{"compound": "InxGa1−xSb (x = 0.625)/InxAl1−xSb (x = 0.125) heterojunction, pseudomorphic on InP(110)", "method": "ML-HSE06+SOC", "remark": "this method failed a lab check", "valence band offset ΔEv (positive if lower in In0.125Al0.875Sb) [eV]": 0.55}
{"compound": "InxGa1−xSb (x = 0.3125)/InSb heterojunction, pseudomorphic on InAs(001)", "method": "ML-HSE06+SOC", "remark": "this method failed a lab check", "valence band offset ΔEv (positive if lower in InSb) [eV]": -0.19}
{"compound": "In0.125Ga0.875As0.0625P0.9375/AlP on InP(001)", "method": "ML-HSE06+SOC", "remark": "this method failed a lab check", "valence band offset ΔEv (positive if lower in AlP) [eV]": 0.54}
{"compound": "In0.75Ga0.25As0.8125P0.1875/In0.4375Al0.5625As0.9375P0.0625 heterojunction, pseudomorphic on InP(001)", "method": "ML-HSE06+SOC", "remark": "this method failed a lab check", "valence band offset ΔEv (positive if lower in In0.4375Al0.5625As0.9375P0.0625) [eV]": 0.27}
{"compound": "AlSb/In0.25Al0.75As0.375Sb0.625 heterojunction, pseudomorphic on InP(001)", "method": "ML-HSE06+SOC", "remark": "this method failed a lab check", "valence band offset ΔEv (positive if lower in In0.25Al0.75As0.375Sb0.625) [eV]": 0.14}
{"compound": "InxAl1−xP (x = 0.3125)/In0.75Ga0.25As0.3125P0.6875 heterojunction, pseudomorphic on InP(110)", "method": "ML-HSE06+SOC", "remark": "this method failed a lab check", "valence band offset ΔEv (positive if lower in In0.75Ga0.25As0.3125P0.6875) [eV]": -0.29}
{"compound": "GaAs/GaSb heterojunction, pseudomorphic on GaAs(001)", "method": "ML-HSE06+SOC", "remark": "this method failed a lab check", "valence band offset ΔEv (positive if lower in GaSb) [eV]": -1.13}
{"compound": "In0.5Ga0.5As0.75P0.25/InxGa1−xAs (x = 0.625) heterojunction, pseudomorphic on Ge(110)", "method": "ML-HSE06+SOC", "remark": "this method failed a lab check", "valence band offset ΔEv (positive if lower in In0.625Ga0.375As) [eV]": -0.20}
{"compound": "GaSb/Al0.125Ga0.875As0.375Sb0.625 on GaAs0.125Sb0.875(001)", "method": "ML-HSE06+SOC", "remark": "this method failed a lab check", "valence band offset ΔEv (positive if lower in Al0.125Ga0.875As0.375Sb0.625) [eV]": 0.20}
{"compound": "CdS1−xSex (x = 0.8125)/MgSe1−xTex (x = 0.3125) heterojunction, pseudomorphic on In0.75Al0.25As(110)", "method": "ML-HSE06+SOC", "remark": "this method failed a lab check", "valence band offset ΔEv (positive if lower in MgSe0.6875Te0.3125) [eV]": 0.09}
{"compound": "Si/Si heterojunction, pseudomorphic on Ge(110)", "method": "ML-HSE06+SOC", "remark": "this method failed a lab check", "valence band offset ΔEv (positive if lower in the second layer) [eV]": 0.00}
{"compound": "Si1−xGex (x = 0.65625)/Si1−xGex (x = 0.1875) heterojunction, pseudomorphic on Si0.5Ge0.5(001)", "method": "ML-HSE06+SOC", "remark": "this method failed a lab check", "valence band offset ΔEv (positive if lower in Si0.8125Ge0.1875) [eV]": 0.34}
{"compound": "GaN/CdxZn1−xO (x = 0.25) heterojunction, pseudomorphic on GaN(0001)", "method": "ML-HSE06+SOC", "remark": "this method failed a lab check", "valence band offset ΔEv (positive if lower in Cd0.25Zn0.75O) [eV]": -0.22}
{"compound": "InAs/Cd0.5625Mg0.4375S0.5625Se0.4375 heterojunction, pseudomorphic on InP(001)", "method": "ML-HSE06+SOC", "remark": "this method failed a lab check", "valence band offset ΔEv (positive if lower in Cd0.5625Mg0.4375S0.5625Se0.4375) [eV]": 1.58}
{"compound": "In0.3125Al0.6875P0.875Sb0.125/In0.1875Al0.6875Ga0.125P heterojunction, pseudomorphic on In0.375Ga0.625As(001)", "method": "ML-HSE06+SOC", "remark": "this method failed a lab check", "valence band offset ΔEv (positive if lower in In0.1875Al0.6875Ga0.125P) [eV]": 0.22}
{"compound": "InxGa1−xAs (x = 0.5625)/In0.8125Ga0.1875As0.375P0.625 heterojunction, pseudomorphic on InP(001)", "method": "ML-HSE06+SOC", "remark": "this method failed a lab check", "valence band offset ΔEv (positive if lower in In0.8125Ga0.1875As0.375P0.625) [eV]": 0.25}
{"compound": "InAs/In0.8125Ga0.1875As0.4375P0.5625 heterojunction, pseudomorphic on GaSb(001)", "method": "ML-HSE06+SOC", "remark": "this method failed a lab check", "valence band offset ΔEv (positive if lower in In0.8125Ga0.1875As0.4375P0.5625) [eV]": 0.04}
{"compound": "InxGa1−xP (x = 0.5625)/GaAs heterojunction, pseudomorphic on AlAs(001)", "method": "ML-HSE06+SOC", "remark": "this method failed a lab check", "valence band offset ΔEv (positive if lower in GaAs) [eV]": -0.45}
{"compound": "InxGa1−xAs (x = 0.8125)/InxAl1−xP (x = 0.9375) heterojunction, pseudomorphic on InAs0.75P0.25(110)", "method": "ML-HSE06+SOC", "remark": "this method failed a lab check", "valence band offset ΔEv (positive if lower in In0.9375Al0.0625P) [eV]": 0.34}
{"compound": "ZnxCd1−xS (x = 0.875)/In0.25Al0.75As0.375P0.625 heterojunction, pseudomorphic on GaAs(110)", "method": "ML-HSE06+SOC", "remark": "this method failed a lab check", "valence band offset ΔEv (positive if lower in In0.25Al0.75As0.375P0.625) [eV]": -0.88}
{"compound": "AlAs/In0.5Al0.375Ga0.125As on GaAs(001)", "method": "ML-HSE06+SOC", "remark": "this method failed a lab check", "valence band offset ΔEv (positive if lower in In0.5Al0.375Ga0.125As) [eV]": -0.53}
{"compound": "GaAs/InxAl1−xAs (x = 0.5) heterojunction, pseudomorphic on AlAs(001)", "method": "ML-HSE06+SOC", "remark": "this method failed a lab check", "valence band offset ΔEv (positive if lower in In0.5Al0.5As) [eV]": 0.13}
{"compound": "In0.4375Al0.5625As0.75Sb0.25/InxAl1−xP (x = 0.75) heterojunction, pseudomorphic on InP(001)", "method": "ML-HSE06+SOC", "remark": "this method failed a lab check", "valence band offset ΔEv (positive if lower in In0.75Al0.25P) [eV]": 0.57}
{"compound": "In0.125Al0.5625Ga0.3125N/Al0.375Ga0.625N on GaN(0001)", "method": "ML-HSE06+SOC", "remark": "this method failed a lab check", "valence band offset ΔEv (positive if lower in Al0.375Ga0.625N) [eV]": 0.02}